# Properties predicted by machine learning (not simulated directly)

In$_{0.125}$Al$_{0.875}$As$_{0.25}$Sb$_{0.75}$/AlSb grown on GaSb(001) by ML-HSE06 + spin-orbit coupling (remark: this method failed a lab check) -> conduction band step from In$_{0.125}$Al$_{0.875}$As$_{0.25}$Sb$_{0.75}$ to AlSb 0.1 eV
fcc Cu, dilute solid solution of silver by ML-r²SCAN -> impurity solution energy relative to its pure element 0.6 eV